Properties predicted by machine learning for materials that may not exist:

| formula | space group | theory | hydrostatic bulk modulus [GPa] |
|---|---|---|---|
| AlMgTbSn | F-43m | ML-r2SCAN | 64 |
| YHfCu₂Sn₂ | P3m1, #156 | ML-r2SCAN | 99 |
| CsNa₂CoO₂ | I4/mmm, #139 | ML-r2SCAN | 39 |
| CuHgSeS | R3m | ML-r2SCAN | 65 |
| CaCu₂In | Pmmn, #59 | ML-r2SCAN | 51 |
| Ba6Zn3Ga6PAu5 | Immm | ML-r2SCAN | 47 |
| YLu3As4 | Cmmm | ML-r2SCAN | 86 |
| Ba₂SrSeO₆ | P-31c, #163 | ML-r2SCAN | 105 |
| Na8SiSb4 | Fd-3m | ML-r2SCAN+rVV10 | 24 |
| Ra₂Bi₃Te₄S | P-3m1, #164 | ML-r2SCAN+rVV10 | 39 |
| NaYTe₂ | C2/m, #12 | ML-r2SCAN | 32 |
| La3Ti15AsWS34 | Fddd | ML-r2SCAN | 55 |
| Zr₄Ti₅Pd₆Rh₅ | P4/nmm, #129 | ML-r2SCAN | 178 |
| Bi₂CaTiO₆ | R3, #146 | ML-r2SCAN | 74 |
| NbCa₅N₆ | P-6m2, #187 | ML-r2SCAN | 103 |
| YAgOS | P4/nmm, #129 | ML-r2SCAN | 90 |
| RbDy(CO₃)₂ | C2/c, #15 | ML-r2SCAN | 52 |
| Zr₂WSn₃ | R-3m, #166 | ML-r2SCAN | 121 |
| Cr₂Ni₉Sb | P4/mmm, #123 | ML-r2SCAN | 190 |
| Ba6ScPt2 | P-31m | ML-r2SCAN+rVV10 | 11 |
| LuZn₃P₃ | P6₃/mmc, #194 | ML-r2SCAN | 84 |
| Sr₂Ni₃O₃S₂ | Pbam, #55 | ML-r2SCAN | 86 |
| CaMg₂Li | Pmmn, #59 | ML-r2SCAN | 25 |
| Y₆CrGe₂Se₁₄ | P1, #1 | ML-r2SCAN | 55 |
| SrP2Pd2Pt2Au10 | I4/mmm | ML-r2SCAN | 137 |
| Sn2ZrCo3 | Cmmm | ML-r2SCAN | 136 |
| CeAuMg | Pnma | ML-r2SCAN | 60 |
| Sc₄O | I4₁/amd, #141 | ML-r2SCAN | 78 |
| ThTe3 | P4/mmm | ML-r2SCAN+rVV10 | 43 |
| V10Cr2IrRh7 | P4/mmm | ML-r2SCAN | 210 |
| Y4BiTe2S | P2/m | ML-r2SCAN+rVV10 | 70 |
| Rb₂ZrCl₆ | Fm-3m, #225 | ML-r2SCAN+rVV10 | 18 |